- SmZn2PN4 (space group I-42m, #121): ML-r²SCAN largest piezoelectric shear constant d 8 pC/N
- CaPu2Si4O12 (space group C2, #5): ML-r²SCAN+U and HSE06 largest piezoelectric shear constant d 9 pC/N
- MgZnGe2As4 (space group I-4, #82): ML-r²SCAN largest piezoelectric shear constant d 1.9 pC/N
- Ga7B2As5P4 (space group P3m1, #156): ML-r²SCAN largest piezoelectric shear constant d 2.7 pC/N
- Sr2Zn4Ga2Cu2O11 (space group Ima2, #46): ML-r²SCAN largest piezoelectric shear constant d 11 pC/N
- La3Ga3Sb4 (space group I-43d, #220): ML-r²SCAN+rVV10 and r²SCAN largest piezoelectric shear constant d 10 pC/N
- Rb3LaPu2S9 (space group R3m, #160): ML-r²SCAN+rVV10 and r²SCAN largest piezoelectric shear constant d 12 pC/N
- Ba2Si2AsP3 (space group C2, #5): ML-r²SCAN largest piezoelectric shear constant d 17 pC/N
- Nowotny–Juza lithium zinc phosphide: ML-r²SCAN largest piezoelectric shear constant d 11 pC/N
- La3BeInS7 (space group P63, #173): ML-r²SCAN+U and HSE06 largest piezoelectric shear constant d 25 pC/N
- Ca6Ge5Pt3S11 (space group R32, #155): ML-r²SCAN largest piezoelectric shear constant d 15 pC/N
- CrSi4SbSe7 (space group P3): ML-r²SCAN largest piezoelectric shear constant d 10 pC/N
- ZnTiO3 (space group Amm2): ML-r²SCAN largest piezoelectric shear constant d 18 pC/N
- Ba2Lu2O5 (space group Ima2, #46): ML-r²SCAN largest piezoelectric shear constant d 9 pC/N
- Hf3Co2Cu2Sb4 (space group Cmm2, #35): ML-r²SCAN largest piezoelectric shear constant d 7 pC/N
- Na5Gd4Pt4O16F (space group I-4, #82): ML-r²SCAN largest piezoelectric shear constant d 5 pC/N